Estimated by a model fitted to DFT

Compound & Symmetry & System & Method & Remark & Result \\
\hline
C & Fd-3m & one H atom in an interstitial position in the first coordination shell of the Se-on-C substitution & estimated HSE06 & shallow levels aren't counted & ε(0/-1) above the valence band maximum 5.06 eV \\
β-Si3N4 & - & substitutional Si on the N site paired with the Zn_Si substitutional defect at nearest-neighbour distance & estimated HSE06 & shallow levels aren't counted & +1/0 level relative to the VBM 2.48 eV \\
wurtzite BeO & - & Te occupying one O site adjacent to the H interstitial & ML-HSE06 & shallow levels aren't counted & ε(+3/+1) above the valence band maximum 1 eV \\
rutile GeO2 & P42/mnm & As on Ge's site next to Te on O's site & ML-estimated HSE06 & shallow levels aren't counted & +3/+2 level relative to the VBM 0.84 eV \\
α-quartz SiO2 & - & interstitial Cu next to interstitial F & surrogate HSE06 & shallow levels aren't counted & ε(0/-2) referenced to the valence band edge 6.74 eV \\
wurtzite GaN & P63mc & substitutional Hf on the Ga site in the first coordination shell of the Ga monovacancy & estimated HSE06 & shallow levels aren't counted & +1/0 level, VBM-referenced 0.79 eV \\
monoclinic HfO2 & - & Ba_Hf-P_O complex & ML-estimated HSE06 & shallow levels aren't counted & transition level above valence band (-1/-3) 3.42 eV \\
crystalline InGaZnO4, with Ga and Zn ordered in rows & - & Ag on Ga's site next to Sn on Zn's site & ML-predicted HSE06 & shallow levels aren't counted & transition level above valence band (+2/+1) 0.27 eV \\